| formula | symmetry | functional | cohesive energy per atom [eV/atom] |
|---|---|---|---|
| Au14InAl | Amm2 | ML-r2SCAN | 3.44 |